Predictions of a model fitted to DFT for real and hypothetical materials (not first-principles results).

| Compound | Symmetry | Functional | Average electron effective mass [m₀] |
|---|---|---|---|
| (NH4)2V3O8 | P3m1 | ML-r²SCAN+U | 5.3 |
| Sm₂MnScO₆ | #2 | ML-r²SCAN+U | 2.8 |
| YAlMoO6 | P312 | ML-DFT-r2SCAN | 1.51 |
| TlHfPS₅ | #2 | ML-HSE06 with spin-orbit coupling where it matters, over all directions | 1.05 |